None of the values below was calculated or measured; each is a machine-learned estimate of what the named method would yield. Some random noise has been added.

ML-predicted HSE06 predicts the total cluster binding energy for the vacancy-dopant cluster NAl3V in Si (Fd-3m) (remark: all defects neutral) to be 5.6 eV.
This section concerns a defect pair in Si with an extra C atom between lattice sites next to a single Ag interstitial (remark: all defects neutral), whose defect-pair binding energy in ML-predicted HSE06 is about 1.17 eV.
If you need the defect-pair binding energy (all species neutral, positive for attraction) for an interstitial Mn atom paired with the C-on-Si substitution at nearest-neighbour distance in Si, ML-predicted HSE06 gives about 0.8 eV.
With the ML-predicted HSE06 functional, the neutral-interstitial binding energy for a single Te2V defect in Ge (Fd-3m) with one Cr atom in an interstitial position attached works out to 1.91 eV.
If ML-predicted HSE06 is used for an extra Fe atom between lattice sites and a single Ni atom replacing Si in adjacent positions in the SiGe lattice (remark: all defects neutral), the resulting defect-defect binding energy is 1.9 eV.
For a system consisting of the B_i defect in the first coordination shell of one Ru atom in an interstitial position in SiGe, ordered as zinc blende (the real alloy is random), the ML-predicted HSE06 complex binding energy (sum of the two neutral formation energies minus that of the neutral pair) is 1.84 eV.
